These calculated values have been blurred a little, so none is exact

When Si in place of one Hf atom next to an O atom at an interstitial site in polar orthorhombic HfO2 is calculated with approximate HSE06 (remark: some electrons of Si_Hf–O_i(-4) may be the host's own), the -2/-4 level relative to the VBM is 5.16 eV.